1. PbTiO3 (space group P4mm), Nb on Ti's site: ML-r2SCAN with HSE06 band edges (remark: further charges may be stable) trap level Et − Ev (+/0) 2.6 eV
2. strontium magnesium telluride (Sr₄Mg₂Te₇) (space group P2₁/c), Sb(Te) center: ML-HSE (remark: further charges may be stable) trap level Et − Ev (+/0) 0.3 eV